README: all listed values are machine-learned estimates of what the stated method would give and should not be cited as calculations or measurements. Some random noise has been added.

For a Sc interstitial neighboring substitutional Bi on the O site in bromellite (beryllium oxide), the surrogate hybrid DFT (HSE06) binding energy of the complex (positive = bound) for neutral defects is 2.65 eV.
Next is the Zr_i defect at the interface of TaNi$_2$Ga on Si (110) (remark: an idealized interface), where surrogate DFT (r2SCAN) puts the dopant segregation energy at about -2.9 eV.
Density functional theory with surrogate DFT (r2SCAN) puts the work of separation (relaxed separated slabs minus the joined interface, per unit area, with the impurity on its preferred side) for a layer of Ni (001) on a substrate of RuO$_2$ (110) with titanium at a dose of 2.6e14 cm^-2 sandwiched between them (remark: not checked against measurements) at about 1.94 J/m².
The value we adopt for the surrogate hybrid DFT (HSE06) complex binding energy (neutral defects, positive means attraction) of a defect pair of a substitutional Li impurity and W in an interstitial position in diamond-cubic Ge is about 2.5 eV.
At the surrogate DFT (r2SCAN) level, the interface segregation energy for the Cu (fcc)/SiGe (110) heterointerface hosting carbon at an interstitial site (remark: an idealized interface) is -1.3 eV.
If you need the relaxed work of separation for the Sn (100)/TiSi (001) boundary decorated with sulfur at an areal density of 12.7 nm^-2 (remark: this method has passed no lab check, and failed one on pairs that react), surrogate r²SCAN+rVV10 gives 0.7 J/m².
For the segregation energy (minimum dopant energy over interface sites minus its energy within the semiconductor) of interstitial cobalt at the buried interface of NbAu$_2$ (relaxed from COD 1510446)-covered Si (100) (remark: an idealized interface), surrogate DFT (r2SCAN) yields -1.2 eV.
For aluminum in an interstitial position next to arsenic substituting for oxygen in rutile SnO2 (P42/mnm, #136), surrogate hybrid DFT (HSE06) gives the binding energy (positive if they attract) (between neutral defects) as 1.4 eV.
Here the film-substrate work of separation (including relaxation, with the impurity remaining on the surface where it is more stable) for LiTaO$_3$ (10$\bar{1}$0) coated with Nb (110), with 1.3e15 fluorine atoms per square centimetre at the boundary (remark: not checked against measurements) is given by surrogate DFT (r2SCAN) as 0.5 J/m².
Surrogate hybrid DFT (HSE06) puts the complex binding energy (isolated defects minus complex) for neutral pair from neutral constituents for Te on O's site next to interstitial Na in cubic Sc2O3 (Ia-3) at 0.2 eV.
Q: What is the surrogate DFT (r2SCAN) interfacial segregation energy for substitutional indium on the Si site at the plane of contact between Hf$_{0.5}$Zr$_{0.5}$O$_{1.45}$N$_{0.36}$ and Si (100) (remark: an idealized interface; a learned potential made the glass)? A: -0.6 eV.
With the surrogate hybrid DFT (HSE06) functional, the pair binding energy (energy released on pairing) for neutral defects for a hafnium dopant on a germanium site neighboring a vanadium interstitial defect in zinc-blende Si0.5Ge0.5 (ordered arrangement of the alloy atoms) works out to 0.9 eV.
The surrogate hybrid DFT (HSE06) result for the binding energy Eb (energy cost of separating the pair) for neutral pair from neutral constituents of a defect pair of Ni on the Cu site and an interstitial Pd atom (Ni_Cu–Pdᵢ) in cuprite (copper(I) oxide) is 1.0 eV.
The short answer is that the surrogate hybrid DFT (HSE06) incremental interstitial binding energy for the complex formed when one sulfur atom in an interstitial position joins a complex of one vacancy and four Si on adjoining lattice sites in diamond-cubic Ge (Fd-3m) (remark: all defects neutral) is about 3.4 eV.
